Approximate values from a learned model.

We ran ML-r²SCAN on Au₄Hf₃Si₂ [No. 189] and found that its estimated bandgap is 0.00 eV.
When Ca₆Ge₁₁Ir₅Y₃ [No. 147] is calculated with ML-r²SCAN, the estimated bandgap is 0.00 eV.